monolayer BiOCl on Au(111); ML-r²SCAN+rVV10 with HSE06 band edges (remark: this method failed a lab check); Schottky barrier Φn 0.13 eV
Sc3SnIr [Pm-3m]; ML-DFT (r2SCAN); shear modulus of elasticity 43.8 GPa
face-centered cubic elemental rhodium, dilute Cu impurity; ML-DFT (r2SCAN); enthalpy of dissolution of the solute from its elemental form 0.30 eV
Cs2ZrTe3 [C2/m]; ML-hybrid DFT (HSE06); estimated band gap 1.54 eV
MgZn3Te3P3 [Pna21]; ML-r²SCAN+rVV10; αV/3 at 300 K 7.1 ppm/K
AlAsP (P content 56.25%)/InAlAs (In content 6.25%) heterojunction, coherently strained to (001)-oriented InP; ML-HSE06 + spin-orbit coupling (remark: this method failed a lab check); valence band offset of the first layer with respect to the second layer -0.13 eV
non-crystalline silicon aluminum oxynitride (Si0.51Al0.49O0.971N0.523); ML-DFT (r2SCAN) (remark: a learned potential made the glass); formation energy per atom -2.28 eV/atom
non-crystalline S0.62Ge0.24In0.14; ML-r²SCAN+rVV10 (remark: a learned potential made the glass); mass density (ρ) 3.49 g/cm3